Estimates from a network trained on simulations for materials that may not exist

Crystal & Symmetry & Functional & Estimated band-gap energy [eV] \\
\hline
Bi$_{4}$MgSi$_{3}$O$_{13}$ & #81 & ML-DFT (r2SCAN) & 3.82 \\